These calculated values have been blurred a little, so none is exact.

Question: For a nearest-neighbor Al_Sn–F_O pair in cassiterite (tin dioxide), what is the binding energy of the complex (neutral defects, energy cost of separating the pair) in approximate DFT-HSE06? Answer: about 2.82 eV.
For a nearest-neighbor Al_Si–B_Si pair in 4H-silicon carbide, approximate DFT-HSE06 gives the binding energy of the complex (neutral defects, energy cost of separating the pair) as about 0.4 eV.
For a nearest-neighbor P_C–Si_C pair in cubic diamond (carbon), the approximate DFT-HSE06 binding energy of the complex (neutral defects, energy cost of separating the pair) is -2.15 eV.
In the case of a nearest-neighbor B_Si–Hᵢ pair in Si₂N₂O (disilicon dinitride oxide) (Cmc2₁), the binding energy of the complex (neutral defects, energy cost of separating the pair) from approximate DFT-HSE06 is about 5.1 eV.
Q: What is the approximate DFT-HSE06 binding energy of the complex (neutral defects, energy cost of separating the pair) for a nearest-neighbor As_B–Hᵢ pair in zinc-blende boron arsenide? A: 1.8 eV.
Turning to a nearest-neighbor F_O–Si_Zr pair in m-zirconia, the approximate DFT-HSE06 binding energy of the complex (neutral defects, energy cost of separating the pair) amounts to about 0.28 eV.
Note on a nearest-neighbor Sb_Ge–Oᵢ pair in α-germanium: binding energy of the complex (neutral defects, energy cost of separating the pair) with approximate DFT-HSE06 is about 0.09 eV.
Going by approximate DFT-HSE06, the binding energy of the complex (neutral defects, energy cost of separating the pair) for a nearest-neighbor As_Si–In_Si pair in diamond cubic silicon should be 1.67 eV.
The short answer is that the approximate DFT-HSE06 binding energy of the complex (neutral defects, energy cost of separating the pair) for C on N's site next to interstitial H in wurtzite GaN (P63mc) is about 4.28 eV.
Our approximate DFT-HSE06 estimate of the binding energy of the complex (neutral defects, energy cost of separating the pair) for a nearest-neighbor In_Ga–Mg_Ga pair in cubic gallium arsenide is about 0.09 eV.
For a nearest-neighbor Al_Si–B_Si pair in quartz (silica) (P3₂21) (remark: the host may rearrange around Al_Si–B_Si(0)), we find the approximate DFT-HSE06 binding energy of the complex (neutral defects, energy cost of separating the pair) to be 1.9 eV.
At the approximate DFT-HSE06 level, the binding energy of the complex (neutral defects, energy cost of separating the pair) for a nearest-neighbor O_S–Re_Mo pair in molybdenite (molybdenum disulfide) (P6₃/mmc) (remark: the donor level of Re_Mo is probably too deep) is about -0.5 eV.
Result for a nearest-neighbor P_Si–Hᵢ pair in zircon (ZrSiO₄), approximate DFT-HSE06 level, binding energy of the complex (neutral defects, energy cost of separating the pair): 3.03 eV.
According to approximate DFT-HSE06, the binding energy of the complex (neutral defects, energy cost of separating the pair) for Al on Y's site next to Ca on Y's site in cubic Y2O3 (Ia-3) equals about 0.7 eV.
The binding energy of the complex (neutral defects, energy cost of separating the pair) that approximate DFT-HSE06 assigns to Y on Al's site next to interstitial H in alpha-Al2O3 (R-3c) is about 0.40 eV.
The predicted binding energy of the complex (neutral defects, energy cost of separating the pair) for a nearest-neighbor Mg_Si–V_C pair in 4H-silicon carbide (P6₃mc), using approximate DFT-HSE06, is about 4.37 eV.
Next is interstitial O next to interstitial O in HfZrO4 (Pc, an ordered alloy), where approximate DFT-HSE06 puts the binding energy of the complex (neutral defects, energy cost of separating the pair) at -0.13 eV.
